Output of a DFT surrogate for materials that may not exist:

* CdGa$_{4}$As$_{4}$Se (R3m): ML-DFT-r2SCAN optical dielectric constant 10.8